Neural-network predictions for known or invented materials.

With ML-r2SCAN+rVV10 with HSE06 band edges, we obtain for orthorhombic Ag2SeO4(011) covered by cubic Si(110) a valence offset (film less substrate) of 1.55 eV.
With ML-r2SCAN+rVV10 with HSE06 band edges, we obtain for rhombohedral RbHoO2(10-14) covered by TiO2(100) [P42/mnm], lattice match 2 (remark: 4f levels left out) a valence offset (film less substrate) of -1.30 eV.
With ML-r2SCAN+rVV10 with HSE06 band edges, we obtain for TiO2(100) [P42/mnm] covered by hexagonal ScAl3C3(0001) a valence offset (film less substrate) of 3.16 eV.
Calculations on orthorhombic Sc2S3(001) covered by cubic SiGe(110) with ML-r2SCAN+rVV10 with HSE06 band edges yield a valence offset (film less substrate) of 1.67 eV.
With ML-r2SCAN+rVV10 with HSE06 band edges, we obtain for monoclinic La2SiO5(100) covered by γ-Ca2GeO4(101) a valence offset (film less substrate) of -0.17 eV.
With ML-r2SCAN+rVV10 with HSE06 band edges, we obtain for cubic CaO(100) covered by trigonal BaMg2P2(0001) a valence offset (film less substrate) of 2.34 eV.
Calculations on tetragonal Si3Ge(110) [diamond structure (100)] covered by hexagonal GaN(10-10), lattice match 2 with ML-r2SCAN+rVV10 with HSE06 band edges yield a valence offset (film less substrate) of -1.80 eV.
Calculations on hexagonal AlN(10-10) covered by rhombohedral ZnPtF6(01-12) with ML-r2SCAN+rVV10 with HSE06 band edges yield a valence offset (film less substrate) of -1.12 eV.
With ML-r2SCAN+rVV10 with HSE06 band edges, we obtain for cubic SiC2N4(111) covered by cubic BP(110) a valence offset (film less substrate) of 1.92 eV.
With ML-r2SCAN+rVV10 with HSE06 band edges, we obtain for Fm-3m ZrO2(111) on C2/m Ga2O3(100) a valence offset (film less substrate) of 0.16 eV.
Calculations on Fm-3m CdF2(111) on P42/mnm TiO2(100) with ML-r2SCAN+rVV10 with HSE06 band edges yield a valence offset (film less substrate) of -2.10 eV.
With ML-r2SCAN+rVV10 with HSE06 band edges, we obtain for monoclinic ZrSe3(001) covered by orthorhombic ScAlN2(100) [wurtzite (11-20)] a valence offset (film less substrate) of 0.21 eV.
With ML-r2SCAN+rVV10 with HSE06 band edges, we obtain for R-3m RbYS2(0001) on Pm-3m PbTiO3(100) a valence offset (film less substrate) of 2.11 eV.
Calculations on cubic KCl(100) covered by monoclinic Li3TaO4(001), lattice match 2 with ML-r2SCAN+rVV10 with HSE06 band edges yield a valence offset (film less substrate) of 0.12 eV.
Calculations on orthorhombic MgSiN2(010) covered by tetragonal PrSF(001) with ML-r2SCAN+rVV10 with HSE06 band edges (remark: 4f levels left out) yield a valence offset (film less substrate) of 0.25 eV.
Calculations on Pbam Ca2SnO4(101) on Fd-3m Si(110), fit 3 with ML-r2SCAN+rVV10 with HSE06 band edges yield a valence offset (film less substrate) of -2.97 eV.
Calculations on Fm-3m LiBr(100) on P63/mmc BN(0001) with ML-r2SCAN+rVV10 with HSE06 band edges yield a valence offset (film less substrate) of -0.20 eV.
With ML-r2SCAN+rVV10 with HSE06 band edges, we obtain for cubic SrO(100) covered by cubic ZnS(110), lattice match 2 a valence offset (film less substrate) of 0.09 eV.
Calculations on P-4m2 AlInP2(112) [zincblende (110)] on R-3m RbSmS2(0001) with ML-r2SCAN+rVV10 with HSE06 band edges (remark: 4f levels left out) yield a valence offset (film less substrate) of -1.45 eV.
Calculations on trigonal La2O3(0001) covered by rhombohedral Al4C3(0001), lattice match 4 with ML-r2SCAN+rVV10 with HSE06 band edges yield a valence offset (film less substrate) of 2.29 eV.
Calculations on rhombohedral CuAlO2(11-20) covered by hexagonal WSe2(0001) with ML-r2SCAN+rVV10 with HSE06 band edges yield a valence offset (film less substrate) of 0.31 eV.
With ML-r2SCAN+rVV10 with HSE06 band edges, we obtain for α-GaGeTe(0001) covered by cubic HfO2(111) a valence offset (film less substrate) of -3.08 eV.
Calculations on orthorhombic AlGaN2(010) [wurtzite (10-10)] covered by orthorhombic RbO(011) with ML-r2SCAN+rVV10 with HSE06 band edges yield a valence offset (film less substrate) of 2.32 eV.
Calculations on R-3m RbYS2(0001) on R-3m RbHoSe2(11-20), fit 2 with ML-r2SCAN+rVV10 with HSE06 band edges (remark: 4f levels left out) yield a valence offset (film less substrate) of 1.37 eV.